Sr2ZnN2(001) (I4/mmm) covered by Na2PtO2(011) (Immm)
functional: ML-r²SCAN+rVV10 with HSE06 band edges
valence band offset of the film with respect to the substrate: -1.26 eV

KSrIrWO6 in F-43m, (111) surface, from the bulk band edges
functional: ML-r²SCAN
ionization potential (IP): 4.12 eV

orthorhombic Mn1 Na1 O2 Tl1 in Cccm
functional: ML-r²SCAN+U
remark: without LO-TO splitting
maximum zone-center phonon frequency (no LO-TO splitting): 586 cm⁻¹

MgIn on InAlAs2(110)
functional: ML-r²SCAN
interface energy per unit area: 0.22 J/m²